{"formula": "amorphous SiO2/HfO2 with an oxide layer of 75% Sc and 25% Sr", "xc": "ML-r2SCAN meta-GGA", "remark": "a learned potential made the glass; this method failed a lab check; the HfO2 is largely crystalline", "threshold-voltage change (ΔVTH) [V]": -0.453}